crystal	method	remark	result
In₀.₁₂₅Ga₀.₈₇₅As₀.₅₆₂₅P₀.₄₃₇₅/In₀.₁₂₅Al₀.₀₆₂₅Ga₀.₈₁₂₅As₀.₄₃₇₅P₀.₅₆₂₅ interface on AlAs₀.₁₂₅P₀.₈₇₅(001)	ML-HSE06 + SOC	this method failed a lab check	band offset CBM(In₀.₁₂₅Al₀.₀₆₂₅Ga₀.₈₁₂₅As₀.₄₃₇₅P₀.₅₆₂₅) − CBM(In₀.₁₂₅Ga₀.₈₇₅As₀.₅₆₂₅P₀.₄₃₇₅) 0.03 eV
AlAs₁₋ₓSbₓ (x = 0.8125)/InₓAl₁₋ₓAs (x = 0.8125) interface on AlAs₀.₁₂₅Sb₀.₈₇₅(001)	ML-HSE06 + SOC	this method failed a lab check	band offset CBM(In₀.₈₁₂₅Al₀.₁₈₇₅As) − CBM(AlAs₀.₁₈₇₅Sb₀.₈₁₂₅) -1.07 eV
GaAs₁₋ₓSbₓ (x = 0.8125)/Cd₀.₀₆₂₅Mg₀.₉₃₇₅S₀.₅Te₀.₅ interface on InAs₀.₆₈₇₅P₀.₃₁₂₅(110)	ML-HSE06 + SOC	this method failed a lab check	band offset CBM(Cd₀.₀₆₂₅Mg₀.₉₃₇₅S₀.₅Te₀.₅) − CBM(GaAs₀.₁₈₇₅Sb₀.₈₁₂₅) 0.57 eV
In₀.₅₆₂₅Al₀.₃₁₂₅Ga₀.₁₂₅As/InAs₁₋ₓPₓ (x = 0.75) interface on InP(001)	ML-HSE06 + SOC	this method failed a lab check	band offset CBM(InAs₀.₂₅P₀.₇₅) − CBM(In₀.₅₆₂₅Al₀.₃₁₂₅Ga₀.₁₂₅As) -0.10 eV
In₀.₃₇₅Al₀.₄₃₇₅Ga₀.₁₈₇₅As₀.₅₆₂₅Sb₀.₄₃₇₅/InAs interface on InAs(001)	ML-HSE06 + SOC	this method failed a lab check	band offset CBM(InAs) − CBM(In₀.₃₇₅Al₀.₄₃₇₅Ga₀.₁₈₇₅As₀.₅₆₂₅Sb₀.₄₃₇₅) -0.78 eV
In0.3125Ga0.6875As0.0625Sb0.9375/GaSb on AlSb(001)	ML-HSE06 + SOC	this method failed a lab check	band offset CBM(GaSb) − CBM(In₀.₃₁₂₅Ga₀.₆₈₇₅As₀.₀₆₂₅Sb₀.₉₃₇₅) 0.17 eV
GaSb/GaAs₁₋ₓSbₓ (x = 0.75) interface on AlAs₀.₀₆₂₅Sb₀.₉₃₇₅(110)	ML-HSE06 + SOC	this method failed a lab check	band offset CBM(GaAs₀.₂₅Sb₀.₇₅) − CBM(GaSb) -0.41 eV
GaAs/Al₀.₁₂₅Ga₀.₈₇₅As₀.₆₂₅Sb₀.₃₇₅ interface on GaSb(001)	ML-HSE06 + SOC	this method failed a lab check	band offset CBM(Al₀.₁₂₅Ga₀.₈₇₅As₀.₆₂₅Sb₀.₃₇₅) − CBM(GaAs) 0.31 eV
GaAs₁₋ₓSbₓ (x = 0.9375)/HgₓMg₁₋ₓS (x = 0.0625) interface on InAs(001)	ML-HSE06 + SOC	this method failed a lab check	band offset CBM(Hg₀.₀₆₂₅Mg₀.₉₃₇₅S) − CBM(GaAs₀.₀₆₂₅Sb₀.₉₃₇₅) 0.09 eV
Si₀.₁₈₇₅Ge₀.₆₈₇₅Sn₀.₁₂₅/ZnS₀.₆₈₇₅Se₀.₀₆₂₅Te₀.₂₅ interface on Ge(110)	ML-HSE06 + SOC	this method failed a lab check	band offset CBM(ZnS₀.₆₈₇₅Se₀.₀₆₂₅Te₀.₂₅) − CBM(Si₀.₁₈₇₅Ge₀.₆₈₇₅Sn₀.₁₂₅) 0.16 eV
In0.3125Al0.6875As/AlAs0.125Sb0.875 on InAs(110)	ML-HSE06 + SOC	this method failed a lab check	band offset CBM(AlAs₀.₁₂₅Sb₀.₈₇₅) − CBM(In₀.₃₁₂₅Al₀.₆₈₇₅As) 0.72 eV
CdS₁₋ₓTeₓ (x = 0.8125)/Hg₀.₃₇₅Cd₀.₆₂₅Se₀.₅₆₂₅Te₀.₄₃₇₅ interface on CdTe(001)	ML-HSE06 + SOC	this method failed a lab check	band offset CBM(Hg₀.₃₇₅Cd₀.₆₂₅Se₀.₅₆₂₅Te₀.₄₃₇₅) − CBM(CdS₀.₁₈₇₅Te₀.₈₁₂₅) -0.62 eV
InₓGa₁₋ₓAs (x = 0.5)/Al₀.₈₇₅Ga₀.₁₂₅As₀.₅₆₂₅P₀.₄₃₇₅ interface on GaSb(001)	ML-HSE06 + SOC	this method failed a lab check	band offset CBM(Al₀.₈₇₅Ga₀.₁₂₅As₀.₅₆₂₅P₀.₄₃₇₅) − CBM(In₀.₅Ga₀.₅As) 0.54 eV
Si₁₋ₓGeₓ (x = 0.15625)/GaP interface on GaAs(001)	ML-HSE06 + SOC	this method failed a lab check	band offset CBM(GaP) − CBM(Si₀.₈₄₃₇₅Ge₀.₁₅₆₂₅) 0.50 eV
Cd0.4375Mg0.5625S0.5Se0.5/In0.0625Al0.9375As0.4375P0.5625 on InP(001)	ML-HSE06 + SOC	this method failed a lab check	band offset CBM(In₀.₀₆₂₅Al₀.₉₃₇₅As₀.₄₃₇₅P₀.₅₆₂₅) − CBM(Cd₀.₄₃₇₅Mg₀.₅₆₂₅S₀.₅Se₀.₅) 0.02 eV
In₀.₇₅Al₀.₁₂₅Ga₀.₁₂₅As/AlAs₁₋ₓSbₓ (x = 0.5) interface on InP(001)	ML-HSE06 + SOC	this method failed a lab check	band offset CBM(AlAs₀.₅Sb₀.₅) − CBM(In₀.₇₅Al₀.₁₂₅Ga₀.₁₂₅As) 0.87 eV
GaAs₁₋ₓPₓ (x = 0.0625)/In₀.₀₆₂₅Al₀.₉₃₇₅As₀.₄₃₇₅P₀.₅₆₂₅ interface on GaAs(001)	ML-HSE06 + SOC	this method failed a lab check	band offset CBM(In₀.₀₆₂₅Al₀.₉₃₇₅As₀.₄₃₇₅P₀.₅₆₂₅) − CBM(GaAs₀.₉₃₇₅P₀.₀₆₂₅) -0.13 eV
InₓGa₁₋ₓAs (x = 0.5)/Si₁₋ₓGeₓ (x = 0.15625) interface on Ge(001)	ML-HSE06 + SOC	this method failed a lab check	band offset CBM(Si₀.₈₄₃₇₅Ge₀.₁₅₆₂₅) − CBM(In₀.₅Ga₀.₅As) -0.22 eV
InP/InₓAl₁₋ₓAs (x = 0.5625) interface on GaSb(001)	ML-HSE06 + SOC	this method failed a lab check	band offset CBM(In₀.₅₆₂₅Al₀.₄₃₇₅As) − CBM(InP) 0.09 eV
GaAs₁₋ₓSbₓ (x = 0.625)/Al₀.₁₈₇₅Ga₀.₈₁₂₅As₀.₃₁₂₅P₀.₆₈₇₅ interface on In₀.₂₅Al₀.₇₅As(001)	ML-HSE06 + SOC	this method failed a lab check	band offset CBM(Al₀.₁₈₇₅Ga₀.₈₁₂₅As₀.₃₁₂₅P₀.₆₈₇₅) − CBM(GaAs₀.₃₇₅Sb₀.₆₂₅) -0.09 eV
InₓGa₁₋ₓAs (x = 0.6875)/GaAs₁₋ₓSbₓ (x = 0.6875) interface on GaSb(110)	ML-HSE06 + SOC	this method failed a lab check	band offset CBM(GaAs₀.₃₁₂₅Sb₀.₆₈₇₅) − CBM(In₀.₆₈₇₅Ga₀.₃₁₂₅As) 0.55 eV
MgS₁₋ₓSeₓ (x = 0.8125)/In₀.₁₂₅Al₀.₃₁₂₅Ga₀.₅₆₂₅As interface on In₀.₂₅Al₀.₇₅As(001)	ML-HSE06 + SOC	this method failed a lab check	band offset CBM(In₀.₁₂₅Al₀.₃₁₂₅Ga₀.₅₆₂₅As) − CBM(MgS₀.₁₈₇₅Se₀.₈₁₂₅) -0.36 eV
Al0.75Ga0.25Sb/In0.8125Al0.1875As on InP(001)	ML-HSE06 + SOC	this method failed a lab check	band offset CBM(In₀.₈₁₂₅Al₀.₁₈₇₅As) − CBM(Al₀.₇₅Ga₀.₂₅Sb) -0.81 eV
In₀.₅Al₀.₅As₀.₈₁₂₅P₀.₁₈₇₅/InAs₁₋ₓPₓ (x = 0.75) interface on In₀.₅Al₀.₅As(001)	ML-HSE06 + SOC	this method failed a lab check	band offset CBM(InAs₀.₂₅P₀.₇₅) − CBM(In₀.₅Al₀.₅As₀.₈₁₂₅P₀.₁₈₇₅) -0.43 eV